Surrogate-model predictions

surrogate DFT (r2SCAN) gives interstitial In (Inᵢ) diffusion in C1 Si1 (No. 186) (4H, q = +3) a migration barrier of 2.28 eV.